Neither calculated nor measured, every value below is a machine-learned model's estimate of what the named method would find. Some random noise has been added.

Next is one Cu atom in an interstitial position added to a vacancy whose nearest neighbours include three Zn in germanium, where surrogate HSE06 puts the interstitial trapping energy (energy before capture minus energy after, neutral charge states throughout) at 1.96 eV.
For an interstitial Fe atom added to a vacancy decorated with four S on adjacent substitutional sites in silicon, we find the surrogate HSE06 interstitial detachment energy (cost of moving the added interstitial far from the cluster, all species neutral) to be about 0.96 eV.
With the surrogate r2SCAN functional, the interfacial dopant segregation energy for amorphous Al2O3 on Si3Ge(001) with H at an interstitial site at the interface (remark: an idealized interface; a learned potential made the glass) works out to -1.3 eV.
Going by surrogate HSE06, the defect-defect binding energy for the N_O substitutional defect as a nearest neighbour of Hf at an interstitial site in fluorite CeO2 (remark: all defects neutral) should be about 1.82 eV.
